## La4B6O15 (R3)
ML-r2SCAN meta-GGA results
static relative permittivity: 13.3

## Rb3NaFeCl6 (C2/c)
ML-r²SCAN+U+rVV10 and HSE06 results
static relative permittivity: 5.96